crystal & method & remark & Young's modulus of elasticity [GPa] \\
\hline
a-Al$_{0.39}$Si$_{0.39}$Y$_{0.22}$O$_{1.01}$N$_{0.45}$ & ML-r2SCAN+rVV10 & a learned potential made the glass & 138 \\
amorphous Zn38Mg32Al26Ga4 oxide & ML-r2SCAN+rVV10 & a learned potential made the glass & 110 \\
amorphous Ti73P27 oxide & ML-r2SCAN+rVV10 & a learned potential made the glass & 88 \\
amorphous Te57Ge30In13 oxide & ML-r2SCAN+rVV10 & a learned potential made the glass & 51.8 \\
a-Hf$_{0.59}$La$_{0.41}$O$_{0.79}$N$_{0.67}$ & ML-r2SCAN+rVV10 & a learned potential made the glass & 110 \\
amorphous W60Ti25Al15 & ML-r2SCAN & a learned potential made the glass; the modulus is about 15% above a fully relaxed glass's & 171 \\
amorphous Ta40Te31Se29 & ML-r2SCAN+rVV10 & a learned potential made the glass & 47.5 \\
Co$_{76}$Nb$_{8}$P$_{16}$ metallic glass (at.%) & ML-r2SCAN & a learned potential made the glass; the modulus is about 15% above a fully relaxed glass's & 165 \\
amorphous B51Fe38Mo11 at 3.112 g/cm³ & ML-r2SCAN+rVV10 & a learned potential made the glass & 446 \\
a-Sb$_{14}$Se$_{51}$S$_{35}$ (at.%) & ML-r2SCAN+rVV10 & a learned potential made the glass & 13.3 \\
a-B$_{2}$O$_{3}$–SiO$_{2}$–SrO (51.5 mol% B$_{2}$O$_{3}$, 43.9 mol% SiO$_{2}$, 4.5 mol% SrO) & ML-r2SCAN+rVV10 & a learned potential made the glass & 33.5 \\
a-ZnO–In$_{2}$O$_{3}$–SiO$_{2}$ (69.1 mol% ZnO, 21.2 mol% In$_{2}$O$_{3}$, 9.7 mol% SiO$_{2}$) & ML-r2SCAN+rVV10 & a learned potential made the glass & 97 \\